- YFe2O5 (No. 2): ML-r²SCAN+U shear modulus 64 GPa
- Rb2BrGaCl6 (No. 1): ML-r²SCAN+rVV10 estimated band gap 3.01 eV
- InGaP2(118) surface (No. 115): ML-r²SCAN adsorption energy of F by r2SCAN -0.42 eV
- Rb4C12S9I28O3 (P1): ML-r²SCAN shear modulus 3.60 GPa